Surrogate-model predictions

With estimated r²SCAN+rVV10, we obtain for a film of BaPd(111) [Cmcm] on NbC(100) [Fm$\bar{3}$m] a work of separation (WoS) of 1.45 J m-2.
Calculations on Ir(001) on C(111) (diamond structure) with estimated r²SCAN+rVV10 (remark: this method failed its lab check) yield an interfacial cleavage energy of 2.86 J m-2.
With estimated r²SCAN+rVV10, we obtain for a film of BiInO$_{3}$(010) [Pna2$_{1}$] on Ba$_{2}$NF(10$\bar{1}$4) [R$\bar{3}$m] a work of separation (WoS) of 1.04 J m-2.
Calculations on a film of BeTe(110) [F$\bar{4}$3m] on CaSnO$_{3}$(10$\bar{1}$4) [R$\bar{3}$] with estimated r²SCAN+rVV10 yield a work of separation (WoS) of 1.31 J m-2.
With estimated r²SCAN+rVV10, we obtain for a film of RbDyO$_{2}$(10$\bar{1}$4) [R$\bar{3}$m] on Ba$_{2}$ZnBi$_{2}$(010) [Ibam] a work of separation (WoS) of 0.58 J m-2.
With estimated r²SCAN+rVV10, we obtain for a film of SrGa$_{4}$(112) [I4/mmm] on MgF$_{2}$(110) [P4$_{2}$/mnm] (remark: this method failed a lab check: work of separation) a work of separation (WoS) of 0.74 J m-2.
With estimated r²SCAN+rVV10, we obtain for a film of Rb$_{2}$Te(111) [Fm$\bar{3}$m] on ZnFe$_{2}$O$_{4}$(111) [Fd$\bar{3}$m] a work of separation (WoS) of 1.03 J m-2.
With estimated r²SCAN+rVV10, we obtain for a film of Ta$_{5}$Ge$_{3}$(110) [I4/mcm] on Ta$_{5}$Si$_{3}$(101) [I4/mcm] a work of separation (WoS) of 4.51 J m-2.
With estimated r²SCAN+rVV10, we obtain for Mg(0001) on Li2CO3(001) (zabuyelite structure) (remark: this method failed a lab check: a work of adhesion's change between two substrates) an interfacial cleavage energy of 0.3 J m-2.
Calculations on CoAl(110) on La-ended La2SiO5(010) (X1 oxyorthosilicate structure) with estimated r²SCAN+rVV10 (remark: this method failed a lab check: a work of adhesion's change between two substrates) yield an interfacial cleavage energy of 1.16 J m-2.
With estimated r²SCAN+rVV10, we obtain for a film of BaSiO$_{3}$(001) [P2$_{1}$2$_{1}$2$_{1}$] on AlInP$_{2}$(001) [P$\bar{4}$m2] [zincblende (100)] a work of separation (WoS) of 0.92 J m-2.
Calculations on a film of Ti$_{3}$Al(0001) [P6$_{3}$/mmc] on ScAl$_{3}$(111) [Pm$\bar{3}$m] with estimated r²SCAN+rVV10 yield a work of separation (WoS) of 3.68 J m-2.
Calculations on a film of NbGe$_{2}$(0001) [P6$_{2}$22] on Nb$_{3}$Au(111) [Pm$\bar{3}$n] with estimated r²SCAN+rVV10 yield a work of separation (WoS) of 3.74 J m-2.
Calculations on a film of Al$_{2}$O$_{3}$(0001) [R$\bar{3}$c] on Ag$_{2}$BaGeS$_{4}$(110) [I$\bar{4}$2m] with estimated r²SCAN+rVV10 yield a work of separation (WoS) of 0.91 J m-2.
With estimated r²SCAN+rVV10, we obtain for P-6m2 WN(10-12) on Pm-3m ZrIr3(100) a work of separation (WoS) of 6.26 J m-2.
With estimated r²SCAN+rVV10, we obtain for a film of NdMg$_{2}$(110) [Fd$\bar{3}$m] on NiMnSb(110) [F$\bar{4}$3m] a work of separation (WoS) of 2.29 J m-2.
With estimated r²SCAN+rVV10, we obtain for a film of Nb(110) [Im$\bar{3}$m] on MgF$_{2}$(100) [P4$_{2}$/mnm] (remark: this method failed a lab check: work of separation) a work of separation (WoS) of 0.59 J m-2.
Calculations on a film of HfW$_{2}$(110) [Fd$\bar{3}$m] on Nb(110) [Im$\bar{3}$m] with estimated r²SCAN+rVV10 yield a work of separation (WoS) of 4.67 J m-2.
Calculations on a film of Mo$_{2}$C(010) [Pbcn] on CoF$_{2}$(100) [P4$_{2}$/mnm] with estimated r²SCAN+rVV10 (remark: this method failed a lab check: work of separation) yield a work of separation (WoS) of 1.9 J m-2.
Calculations on Fm-3m Co(110) on P41212 SiO2(100) with estimated r²SCAN+rVV10 (remark: this method failed a lab check: work of separation) yield a work of separation (WoS) of 2.52 J m-2.
Calculations on a film of Ti$_{2}$O$_{3}$(0001) [R$\bar{3}$c] on YRh$_{2}$(111) [Fd$\bar{3}$m] with estimated r²SCAN+rVV10 yield a work of separation (WoS) of 2.67 J m-2.
With estimated r²SCAN+rVV10, we obtain for a Na(110) coating on PtCoO$_{2}$(01$\bar{1}$2) (delafossite type) (remark: this method has passed no lab check, and failed one on pairs that react) an interfacial cleavage energy of 1.54 J m-2.
With estimated r²SCAN+rVV10, we obtain for a film of CuSe$_{2}$(001) [Pnnm] on Te$_{3}$SeO$_{8}$(001) [P$\bar{1}$] (remark: this method failed a lab check: work of separation) a work of separation (WoS) of 0.36 J m-2.
With estimated r²SCAN+rVV10, we obtain for a film of CuAl(001) [C2/m] on CuSe$_{2}$(010) [Pnnm] a work of separation (WoS) of 1.56 J m-2.
With estimated r²SCAN+rVV10, we obtain for Fm-3m Pd(100) on F-43m CuCl(100) (remark: this method failed a lab check: work of separation) a work of separation (WoS) of 1.63 J m-2.
Calculations on a film of NbB(010) [Cmcm] on TeO$_{3}$(01$\bar{1}$2) [R$\bar{3}$c] with estimated r²SCAN+rVV10 (remark: this method failed a lab check: work of separation) yield a work of separation (WoS) of 7.12 J m-2.
With estimated r²SCAN+rVV10, we obtain for a film of Ti(10$\bar{1}$1) [P6$_{3}$/mmc] on Ru(0001) [P6$_{3}$/mmc] a work of separation (WoS) of 5.49 J m-2.
Calculations on a film of Ca$_{2}$V$_{2}$O$_{7}$(100) [P$\bar{1}$] on ScTaO$_{4}$(010) [P2/c] with estimated r²SCAN+rVV10 yield a work of separation (WoS) of 1.26 J m-2.
With estimated r²SCAN+rVV10, we obtain for a W(110) coating on HfSi(111) (FeB type) (remark: this method has passed no lab check, and failed one on pairs that react) an interfacial cleavage energy of 4.43 J m-2.
With estimated r²SCAN+rVV10, we obtain for a film of NiSb$_{2}$(110) [Pnnm] on AlB$_{2}$(10$\bar{1}$1) [P6/mmm] a work of separation (WoS) of 2.01 J m-2.
Calculations on a film of Au(110) [Fm$\bar{3}$m] on OsP$_{2}$(010) [Pnnm] with estimated r²SCAN+rVV10 (remark: this method failed a lab check: work of separation) yield a work of separation (WoS) of 2.14 J m-2.
Calculations on a film of TiRu(110) [Pm$\bar{3}$m] on TmAu(100) [Pm$\bar{3}$m] with estimated r²SCAN+rVV10 yield a work of separation (WoS) of 3.4 J m-2.